# Estimates from a network trained on simulations for possibly hypothetical materials (not simulated directly)

[ML-r2SCAN with HSE06 band edges] In2Sn2O7 (Fd-3m), Sn on In's site, in the growth that favours it most (remark: further charges may be stable): formation energy with the Fermi level at midgap = -0.79 eV
[ML-r2SCAN with HSE06 band edges] C6H14N4O6Zn (P-1, triclinic), Zn vacancy, in the growth that favours it most (remark: further charges may be stable): formation energy with the Fermi level at midgap = 2.36 eV
[ML-r2SCAN+rVV10 with HSE06 band edges] Nd2TeS2 (P-3m1), S vacancy, in the growth that favours it most (remark: further charges may be stable): formation energy with the Fermi level at midgap = 0.10 eV
[ML-r2SCAN with HSE06 band edges] weberite-type TaY3O7 (C2221, orthorhombic), O-site N, in the growth that favours it most (remark: further charges may be stable): formation energy with the Fermi level at midgap = 1.06 eV
[ML-r2SCAN with HSE06 band edges] Ba5(PO4)3Cl (P63/m), O vacancy, in the growth that favours it most (remark: further charges may be stable): formation energy with the Fermi level at midgap = 0.83 eV
[ML-r2SCAN with HSE06 band edges] Ca2SrBa3S6 (C2/m, monoclinic), Ca vacancy, in the growth that favours it most (remark: further charges may be stable): formation energy with the Fermi level at midgap = 1.49 eV
[ML-r2SCAN with HSE06 band edges] KH4F5 (I41/a), Ba on K's site, in the growth that favours it most (remark: further charges may be stable): formation energy with the Fermi level at midgap = 0.38 eV
[ML-r2SCAN with HSE06 band edges] BiLuO3 (Pnma, orthorhombic), O-site Cl, in the growth that favours it most (remark: further charges may be stable): formation energy with the Fermi level at midgap = 2.81 eV
[an ML model of the study of a defect (r2SCAN, against HSE06's band edges)] MgNb2O6 (Pbcn), interstitial H (remark: further charges may be stable): energy of formation of the defect with the Fermi energy at the gap centre, in the growth limit that favours it = -0.02 eV
[an ML model of the study of a defect (r2SCAN, against HSE06's band edges)] ScY2N3 (P-3m1, trigonal), interstitial H (remark: further charges may be stable): energy of formation of the defect with the Fermi energy at the gap centre, in the growth limit that favours it = 0.45 eV
[ML-r2SCAN with HSE06 band edges] Mg4Te3Se (P-4m2), Se on Te's site, in the growth that favours it most (remark: further charges may be stable): formation energy with the Fermi level at midgap = 0.06 eV
[ML-r2SCAN with HSE06 band edges] lithium strontium germanate (I-42m, tetragonal), Ge-on-Li antisite, in the growth that favours it most (remark: further charges may be stable): formation energy with the Fermi level at midgap = 2.30 eV